Crystal; Space group; Functional; ρ(300 K) [μΩ-cm]
intermetallic TiMoTa; Cmcm, no. 63; ML-r2SCAN; 27.8
Cu4S3Sc2Te3; C2/m, no. 12; ML-PBEsol; 66
thorium ruthenium silicide ThRuSi3; I4mm, no. 107; ML-r2SCAN; 27.2
Cu3InNbNi2Zn2; Pmmn, no. 59; ML-r2SCAN; 26.3
SrIn(BO3)2; R-3; ML-r2SCAN; 76
Au10HfPt2SmSn; P4/mmm, no. 123; ML-r2SCAN; 21.6
CaGe2N2Ti; R-3m, no. 166; ML-r2SCAN; 31.1
intermetallic La2RuCu3; Cm, no. 8; ML-r2SCAN; 60
intermetallic IrSc2; Fm-3m, no. 225; ML-r2SCAN; 58
intermetallic Ca2Ir3Al9; Cmcm, no. 63; ML-r2SCAN; 29.0
intermetallic Mg3Al; P4/nmm, no. 129; ML-r2SCAN; 6.1
tin selenide Sn3Se4; R-3m, no. 166; ML-r2SCAN; 100
copper zirconium vanadium sulfide CuZrVS4; Imma, no. 74; ML-r2SCAN; 115
intermetallic AgHg5; Cm, no. 8; ML-r2SCAN; 24.8
intermetallic CaZn2; Pm-3, no. 200; ML-r2SCAN; 23.7
intermetallic Na2PdPtIn; Imm2, no. 44; ML-PBEsol; 9.3